Surrogate-model predictions

formula & space group & case & method & result \\
\hline
diamond cubic Si & - & extra, interstitial sodium atom beside substitutional phosphorus on the silicon sublattice & ML-HSE06 & charge-conserving binding energy for P_Si(+1) + Na_i(+1) → P_Si–Na_i(+2) -0.54 eV \\
monoclinic ZrO2 & P21/c & I_O-Ti_Zr complex & estimated HSE06 & binding energy with the Fermi level at mid-gap 0.85 eV \\
monoclinic HfO2 & - & K on Hf's site next to Lu on Hf's site & surrogate HSE06 & binding energy (positive if they attract) (K_Hf(+1) + Lu_Hf(-1) → K_Hf–Lu_Hf(0)) 0.5 eV \\
4H-SiC & - & Fe atom at an interstitial site beside As on the Si site & estimated HSE06 & fixed-charge binding energy (q = 0) 0.13 eV \\